Machine-learning estimates, not calculations

A S–Be defect pair (S_O–Be_Hf) in baddeleyite-type hafnia was studied in ML-hybrid DFT (HSE06), where its E_b for Be_Hf[0] + S_O[6+] ⇌ (Be_Hf-S_O)[6+] (> 0 is attractive) equals 4.98 eV. A Mn–Ti defect pair (Mn_i–Ti_Si) in 4H-silicon carbide was studied in estimated hybrid DFT (HSE06) (remark: shallow levels aren't counted), where its (+/2+) CTL above the VBM equals 1.01 eV. Within ML-predicted hybrid DFT (HSE06), interstitial Pd (Pd_i) diffusion in Si (silicon) (Fd-3m) (diamond-cubic, +2 charge state) is found to have a migration barrier of 0.72 eV. A Cr–Be defect pair (Cr_i–Be_i) in alpha-aluminum oxide (R-3c) was studied in ML-hybrid DFT (HSE06) (remark: shallow levels aren't counted), where its (4+/5+) CTL above the VBM equals 1.07 eV. Within ML-hybrid DFT (HSE06), interstitial H next to interstitial K in α-quartz SiO2 (P3221) is found to have an E_b for H_i[+] + K_i[+] ⇌ (H_i-K_i)[2+] (> 0 is attractive) of -0.99 eV.